Surrogate-model predictions for real and hypothetical materials (not first-principles results)

Q: What does ML-r2SCAN give for the Bi–Sr antisite pair in Sr6BiAlCo6O18 [R-3, #148] (charge: 0)?
A: The defect formation energy E_form of a closely spaced antisite pair is 0.9 eV.

Q: What does ML-r2SCAN give for amorphous SiO2/HfO2 with an oxide layer of 50% Li and 50% Mo (remark: a learned potential made the glass; this method failed a lab check; the HfO2 is largely crystalline)?
A: The gate threshold voltage shift is -0.76 V.

Q: What does ML-r²SCAN+rVV10 give for Zn21K2Se11O11 [C2, #5]?
A: The direction-averaged phonon thermal conductivity of the isotopically pure crystal at room temperature from the Boltzmann transport equation with r2SCAN is 2.5 W/m·K.

Q: What does ML-r2SCAN give for Si(001) with a TiSb overlayer, with As segregation?
A: The areal energy density of the interface is 0.7 J/m².